Machine-learning estimates, not calculations

Calculations on Ta₂Te₃(201̄)/Nb₂C(100) with ML-r2SCAN+rVV10 yield a W_sep of 1.68 J/m^2.

With ML-r2SCAN+rVV10, we obtain for P4/mmm CuAu(110) on Cmcm TaB(010) a W_sep of 3.92 J/m^2.

With ML-r2SCAN+rVV10, we obtain for Nb₂B₃(010)/MgF₂(110) (remark: this method failed a lab check: work of separation) a W_sep of 0.87 J/m^2.

Calculations on P-421c Pd4S(001) on Pbcn Rh2O3(100) with ML-r2SCAN+rVV10 (remark: this method failed a lab check: work of separation) yield a W_sep of 2.54 J/m^2.

Calculations on V₃S(110)/Ag₂BaGeS₄(001) with ML-r2SCAN+rVV10 (remark: this method failed a lab check: work of separation) yield a W_sep of 1.45 J/m^2.

Calculations on SrTe(100)/SrS(100) with ML-r2SCAN+rVV10 yield a W_sep of 0.34 J/m^2.

Calculations on TiRe(110)/TiSb₂(110) with ML-r2SCAN+rVV10 yield a W_sep of 3.45 J/m^2.

Calculations on Li₃N(101̄0)/hexagonal CdS(101̄0) with ML-r2SCAN+rVV10 yield a W_sep of 1.06 J/m^2.

With ML-r2SCAN+rVV10, we obtain for Pnma BaCO3(001) on Fd-3m Ge(100) a W_sep of 0.25 J/m^2.

With ML-r2SCAN+rVV10, we obtain for Pm-3m YAg(110) on I4/mmm Ba4Sb2O(001) (remark: this method failed a lab check: work of separation) a W_sep of 1.12 J/m^2.

Calculations on Cr₃C₂(100)/NbIr₃(100) with ML-r2SCAN+rVV10 yield a W_sep of 5.75 J/m^2.

With ML-r2SCAN+rVV10, we obtain for PrB₆(111)/Se(101̄0) (remark: this method failed a lab check: work of separation) a W_sep of 0.81 J/m^2.